Estimates for ideal, clean interfaces

formula & functional & remark & result \\
\hline
cubic LuPd(110) grown on CrSi2-type TaGe$_2$(10$\bar{1}$0) & estimated r2SCAN+rVV10 & - & work of separation (WoS) 3 J m⁻² \\
hexagonal NbB$_2$(0001) grown on hexagonal SrPd$_5$(10$\bar{1}$0) & estimated r2SCAN+rVV10 & - & work of separation (WoS) 4.8 J m⁻² \\
rhombohedral CaCN$_2$(01$\bar{1}$2) grown on monoclinic Bi$_2$O$_3$(010) & estimated r2SCAN+rVV10 & - & work of separation (WoS) 0.48 J m⁻² \\
cubic CoGa(111) grown on hexagonal Ho(0001) & estimated r2SCAN+rVV10 & - & work of separation (WoS) 4.1 J m⁻² \\
AlB2-type ThNi$_2$(10$\bar{1}$1) grown on cubic BP(110) & estimated r2SCAN+rVV10 & this method failed a lab check: work of separation & work of separation (WoS) 2.75 J m⁻² \\
full-Heusler Co$_2$FeAl(100) grown on cubic LuPd(110) & estimated r2SCAN+rVV10 & - & work of separation (WoS) 3.28 J m⁻² \\
rhombohedral PdCoO$_2$(01$\bar{1}$5) grown on hexagonal WS$_2$(0001) & estimated r2SCAN+rVV10 & this method failed a lab check: work of separation & work of separation (WoS) 1.03 J m⁻² \\
Fm-3m Na2S(111) on Fd-3m Si(111) & estimated r2SCAN+rVV10 & - & work of separation (WoS) 0.74 J m⁻² \\
cubic Sc$_3$InN(110) grown on trigonal Ag$_2$F(10$\bar{1}$0) & estimated r2SCAN+rVV10 & - & work of separation (WoS) 3.52 J m⁻² \\
Pd(001) on HfO2(100) (polar orthorhombic hafnia structure) & estimated r2SCAN+rVV10 & this method failed a lab check: a work of adhesion's change between two substrates & interfacial cleavage energy 1.36 J m⁻² \\
cubic HfW$_2$(100) grown on tetragonal Mn$_2$Au(001) & estimated r2SCAN+rVV10 & - & work of separation (WoS) 4.51 J m⁻² \\
bct In(110) grown on orthorhombic TiSi(210) & estimated r2SCAN+rVV10 & - & work of separation (WoS) 1.44 J m⁻² \\
Cmcm ZrSi(010) on P63/mmc CuS(0001) & estimated r2SCAN+rVV10 & - & work of separation (WoS) 1.57 J m⁻² \\
cubic Ni$_3$Ge(111) grown on CrSi2-type NbGe$_2$(0001) & estimated r2SCAN+rVV10 & - & work of separation (WoS) 4.06 J m⁻² \\
hexagonal Ta$_4$AlC$_3$(0001) grown on orthorhombic AlGaN$_2$(100) [wurtzite (11-20)] & estimated r2SCAN+rVV10 & this method failed a lab check: work of separation & work of separation (WoS) 3 J m⁻² \\
Fm-3m KF(100) on Cmcm Al2TiO5(010) & estimated r2SCAN+rVV10 & - & work of separation (WoS) 0.9 J m⁻² \\
cubic TaN(100) grown on cubic FeS$_2$(100) & estimated r2SCAN+rVV10 & this method failed a lab check: work of separation & work of separation (WoS) 1.51 J m⁻² \\
rhombohedral MoB2-structured MoB$_2$(10$\bar{1}$4) covered by Pb(111) & estimated r2SCAN+rVV10 & this method has passed no lab check, and failed one on pairs that react & interfacial cleavage energy 1.74 J m⁻² \\
Fm-3m Co2MnSi(111) on P-3m1 MgBe2N2(0001) & estimated r2SCAN+rVV10 & this method failed a lab check: work of separation & work of separation (WoS) 1.54 J m⁻² \\
face-centered cubic Ag(100) grown on orthorhombic Sr$_3$P$_4$(010) & estimated r2SCAN+rVV10 & this method failed a lab check: work of separation & work of separation (WoS) 1 J m⁻² \\
orthorhombic RuB$_2$(110) grown on cubic TmMg(100) & estimated r2SCAN+rVV10 & - & work of separation (WoS) 3.64 J m⁻² \\
monoclinic HfSe$_3$(10$\bar{1}$) grown on rhombohedral Sb$_2$TeSe$_2$(0001) & estimated r2SCAN+rVV10 & - & work of separation (WoS) 0.29 J m⁻² \\
body-centered cubic Nb(100) grown on CaCu5-type ThIr$_5$(10$\bar{1}$0) & estimated r2SCAN+rVV10 & - & work of separation (WoS) 5.73 J m⁻² \\
hexagonal VP(10$\bar{1}$0) grown on cubic Laves phase HfMo$_2$(111) & estimated r2SCAN+rVV10 & - & work of separation (WoS) 4.23 J m⁻² \\
cubic Cu$_3$TaS$_4$(110) grown on tetragonal BaTiO$_3$(110) & estimated r2SCAN+rVV10 & - & work of separation (WoS) 1.03 J m⁻² \\
NaCl-type NdS(100) grown on orthorhombic GeS(100) & estimated r2SCAN+rVV10 & this method failed a lab check: work of separation & work of separation (WoS) 0.91 J m⁻² \\
wurtzite-structured ZnO(11$\bar{2}$0) covered by Al(001) & estimated r2SCAN+rVV10 & this method failed a lab check: a work of adhesion's change between two substrates & interfacial cleavage energy 1.88 J m⁻² \\
hexagonal Ta$_2$AlC(0001) grown on cubic Yb(100) & estimated r2SCAN+rVV10 & - & work of separation (WoS) 2.76 J m⁻² \\
orthorhombic SrHfO$_3$(010) grown on PbFCl-type LaSF(001) & estimated r2SCAN+rVV10 & - & work of separation (WoS) 1.21 J m⁻² \\
tetragonal CdZnTe$_2$(100) [zincblende (110)] grown on cubic RbCl(100) & estimated r2SCAN+rVV10 & - & work of separation (WoS) 0.2 J m⁻² \\
α-Ta(110) grown on cubic Bi$_4$Si$_3$O$_{12}$(110) & estimated r2SCAN+rVV10 & this method failed a lab check: work of separation & work of separation (WoS) 2.88 J m⁻² \\
P-3m1 Sc2C(0001) on I4/mmm Bi2O2Te(101) & estimated r2SCAN+rVV10 & this method failed a lab check: work of separation & work of separation (WoS) 3.61 J m⁻² \\